{"formula": "LaSe/AlGaAs₂ (110) Schottky contact", "xc": "ML-r²SCAN", "interfacial energy γ [J m-2]": 0.46}